The following values are all machine-learning estimates of the named functional's results, rather than calculations or measurements. Some random noise has been added.

For Sn substituting for Si and the Cu_i defect side by side in SiGe (F-43m), the pair binding energy (energy of the isolated neutral defects minus that of the neutral pair) at the ML-HSE06 level of theory is about 0.15 eV.
Property: capture energy (drop in energy on adding one neutral interstitial to the neutral cluster); system: the vacancy-centred Ga3V cluster in Ge (Fd-3m) after capturing one Nb atom in an interstitial position; ML-HSE06 value: 2.8 eV.
Estimated interstitial trapping energy for interstitial C attached to a vacancy with one N on neighbouring lattice sites in Si (remark: all defects neutral) (ML-HSE06): 4.52 eV.
The predicted dopant segregation energy for an interstitial Sc atom at an interface site in the Er3Si5/Si(110) stack (remark: an idealized interface), using ML-r2SCAN, is -2.1 eV.
[ML-HSE06] The association energy (energy released on pairing, with all species neutral) for one Zn atom in an interstitial position next to Ag on the Si sublattice in ZrSiO4 is 6.43 eV.
The ML-HSE06 data give the defect-defect binding energy for a single Ni interstitial as a nearest neighbour of the O interstitial in germanium (remark: all defects neutral) as 0.39 eV.
In the ML-HSE06 description of a defect pair in CeO2 (Fm-3m) with one Pt atom in an interstitial position next to an extra N atom between lattice sites, the pair binding strength (energy by which the neutral pair lies below its separate neutral constituents) is about 3.4 eV.
The ML-HSE06 number for the defect-pair binding energy of the Re-on-W substitution as a nearest neighbour of Zr at a site normally held by W in monolayer WS2 (remark: all defects neutral) is 1.10 eV.
The entry for interstitial S directly beside Ti at an interstitial site in ZnTe records the ML-HSE06 binding energy (neutral pair relative to its separate neutral parts, positive if bound) as 2.6 eV.
For Bi substituting for Si at the SiGe(001) face beneath a layer of amorphous La0.6Sc0.4O1.5 (remark: an idealized interface; a learned potential made the glass), ML-r2SCAN gives the energy of segregation (dopant at the optimal interface site minus dopant in the semiconductor) as about -0.73 eV.
When the H_i defect placed at the amorphous Lu2O3-on-Ge(001) interface (remark: an idealized interface; a learned potential made the glass) is treated with ML-r2SCAN, the segregation energy (best interface site versus semiconductor bulk, negative values favour pile-up) is -0.49 eV.
In ML-r2SCAN, the minimum segregation energy (interface minus semiconductor interior, at the most favourable site) associated with the F interstitial where Hf2Si (CuAl2 type) meets Ge(001) (remark: an idealized interface) is -1.74 eV.
According to ML-HSE06, the binding energy (drop in energy from two distant neutral defects to one neutral pair) for Si on a host lattice site next to a single Na atom replacing Ge in Ge equals about 0.59 eV.
Q: What is the ML-r2SCAN segregation energy (dopant energy at the best interface site minus that inside the semiconductor) for the ScGa3/Si(110) interface with substitutional Te on the Si site (remark: an idealized interface)? A: -2.6 eV.
